Surrogate-model predictions

titanium ditelluride (0001)/copper gallium diselenide (101) / surrogate r²SCAN+rVV10 (remark: this method failed a lab check: work of separation) / work of separation 0.28 J/m²
LuRh2(111)/zinc cyanamide (100) / surrogate r²SCAN+rVV10 (remark: this method failed a lab check: work of separation) / work of separation 2.16 J/m²
Pnma HfSi(210) on Ia-3 In2O3(100) / surrogate r²SCAN+rVV10 (remark: this method failed a lab check: work of separation) / work of separation 2.25 J/m²
Ir3Ge7(100)/VRh3(100) / surrogate r²SCAN+rVV10 / work of separation 3.86 J/m²
tin(100) coating on titanium monosilicide (110) / surrogate r²SCAN+rVV10 (remark: this method has passed no lab check, and failed one on pairs that react) / work of separation 1.59 J/m²
vanadium(100)/Pt2Ge(10-11) / surrogate r²SCAN+rVV10 / work of separation 4.96 J/m²
HgIn(01-12)/titanium disulfide (0001) / surrogate r²SCAN+rVV10 (remark: this method failed a lab check: work of separation) / work of separation 0.75 J/m²
ScNi2(100)/ruthenium aluminide (100) / surrogate r²SCAN+rVV10 / work of separation 4.85 J/m²
TaNi3(100)/monoclinic molybdenum dioxide (100) / surrogate r²SCAN+rVV10 / work of separation 2.54 J/m²
Pmn21 Ag3PS4(100) on Fm-3m MgO(100) / surrogate r²SCAN+rVV10 / work of separation 0.57 J/m²
yttrium hexaboride (111)/MgAl2C2(0001) / surrogate r²SCAN+rVV10 (remark: this method failed a lab check: work of separation) / work of separation 1.5 J/m²
Gd2BiO2(103)/lithium(110) / surrogate r²SCAN+rVV10 / work of separation 1.24 J/m²
tungsten mononitride (10-10)/tin(100) / surrogate r²SCAN+rVV10 / work of separation 0.79 J/m²
ZrRh3(100)/tungsten disilicide (110) / surrogate r²SCAN+rVV10 / work of separation 5.01 J/m²
niobium(110)/InGaP2(112) [zincblende (110)] / surrogate r²SCAN+rVV10 (remark: this method failed a lab check: work of separation) / work of separation 2.79 J/m²
Pm-3m LaB6(111) on Pm-3m LaPd3(100) / surrogate r²SCAN+rVV10 / work of separation 2.43 J/m²
ZrRh3(100)/zinc tin phosphide (110) / surrogate r²SCAN+rVV10 (remark: this method failed a lab check: work of separation) / work of separation 3.74 J/m²
Pm(0001)/Zr3O(0001) / surrogate r²SCAN+rVV10 / work of separation 2.83 J/m²
Pnma IrGe(101) on Pnma PdSi(011) / surrogate r²SCAN+rVV10 / work of separation 2.7 J/m²
RbHoSe2(10-14)/lithium telluride (111) / surrogate r²SCAN+rVV10 / work of separation 0.51 J/m²
magnesium scandium sulfide (110)/La2TiO5(001) / surrogate r²SCAN+rVV10 / work of separation 1.21 J/m²
HfIr3(100)/neodymium antimonide (100) / surrogate r²SCAN+rVV10 / work of separation 3.25 J/m²
dirhodium phosphide (110)/ScPtSb(110) / surrogate r²SCAN+rVV10 (remark: this method failed a lab check: work of separation) / work of separation 2.47 J/m²
indium(101)/β-Co(100) / surrogate r²SCAN+rVV10 / work of separation 2.57 J/m²
YRh2(111)/Al2Ge2O7(110) / surrogate r²SCAN+rVV10 (remark: this method failed a lab check: work of separation) / work of separation 2.96 J/m²
Pd4Se(100)/bismuth dioxide (100) / surrogate r²SCAN+rVV10 (remark: this method failed a lab check: work of separation) / work of separation 1.72 J/m²
nickel antimonide (10-11)/hexagonal molybdenum disulfide (0001) / surrogate r²SCAN+rVV10 (remark: this method failed a lab check: work of separation) / work of separation 1.01 J/m²
diplatinum silicide (101)/Zr2Ni(101) / surrogate r²SCAN+rVV10 / work of separation 3.72 J/m²
copper niobium selenide (110)/scandium fluoride (110) / surrogate r²SCAN+rVV10 / work of separation 0.56 J/m²
yttrium sesquicarbide (110)/Ni3Sn4(001) / surrogate r²SCAN+rVV10 / work of separation 1.95 J/m²
scandium diboride (0001)/tantalum monoboride (111) / surrogate r²SCAN+rVV10 / work of separation 5.66 J/m²
holmium(0001)/tantalum phosphide (101) / surrogate r²SCAN+rVV10 / work of separation 3.95 J/m²